ML-r²SCAN+rVV10 with HSE06 band edges predicts that orthorhombic BaPd (010) on a cubic scandium fluoride (100) substrate (remark: this method failed a lab check) has an electron barrier of 0.81 eV. ML-r²SCAN+rVV10 with HSE06 band edges predicts that P4/mmm MnIr(112) on Fd-3m Si(111) (remark: this method failed a lab check) has an electron barrier of 0.59 eV. ML-r²SCAN+rVV10 with HSE06 band edges gives B2 TiTc (110) on a rhombohedral alumina (01-12) substrate (remark: this method failed a lab check) an electron barrier of 3.63 eV. ML-r²SCAN+rVV10 with HSE06 band edges gives I41/amd Sn(100) on Ibam SiSe2(010), fit 2 (remark: this method failed a lab check) an electron barrier of 0.55 eV. ML-r²SCAN+rVV10 with HSE06 band edges gives P63/mmc Re(0001) on P63mc BeO(10-10) (remark: this method failed a lab check) an electron barrier of 5.04 eV. ML-r²SCAN+rVV10 with HSE06 band edges gives tetragonal titanium hydride (101) on a chalcopyrite CuBS<sub>2</sub> (101) substrate (remark: this method failed a lab check) an electron barrier of 1.46 eV. ML-r²SCAN+rVV10 with HSE06 band edges predicts that orthorhombic ditungsten carbide (010) on a wurtz-stannite Cu<sub>2</sub>HgSiS<sub>4</sub> (010) substrate (remark: this method failed a lab check) has an electron barrier of 0.72 eV. ML-r²SCAN+rVV10 with HSE06 band edges gives fluorite-type nickel disilicide (110) on a hexagonal tungsten disulfide (0001) substrate (remark: this method failed a lab check) an electron barrier of 0.77 eV. ML-r²SCAN+rVV10 with HSE06 band edges predicts that cubic LaZn (100) on a tetragonal BaHfN<sub>2</sub> (001) substrate (remark: this method failed a lab check) has an electron barrier of 0.56 eV. ML-r²SCAN+rVV10 with HSE06 band edges predicts that P63/m Nb3Te4(10-10) on C2/m In3BiO3(100) (remark: this method failed a lab check) has an electron barrier of 0.10 eV. ML-r²SCAN+rVV10 with HSE06 band edges gives fcc platinum (111) on a cubic Ca<sub>3</sub>SnO (100) substrate (remark: this method failed a lab check) an electron barrier of 0.83 eV. ML-r²SCAN+rVV10 with HSE06 band edges gives tetragonal Ti<sub>5</sub>Si<sub>4</sub> (001) on a tetragonal HgCdTe<sub>2</sub> (001) [zincblende (100)] substrate (remark: this method failed a lab check) an electron barrier of -0.25 eV. ML-r²SCAN+rVV10 with HSE06 band edges predicts that I41/amd Sn(100) on Cmce KO(111) (remark: this method failed a lab check) has an electron barrier of 3.30 eV. ML-r²SCAN+rVV10 with HSE06 band edges predicts that hexagonal aluminum diboride (10-11) on a tetragonal barium molybdate (001) substrate (remark: this method failed a lab check) has an electron barrier of 0.74 eV. ML-r²SCAN+rVV10 with HSE06 band edges predicts that Pm-3m FeCo(110) on P63mc AlN(10-10), fit 2 (remark: this method failed a lab check) has an electron barrier of 2.97 eV. ML-r²SCAN+rVV10 with HSE06 band edges gives A15 Nb<sub>3</sub>Te (110) on a rhombohedral indium monoselenide (0001) substrate, coincidence cell 2 (remark: this method failed a lab check) an electron barrier of 0.69 eV.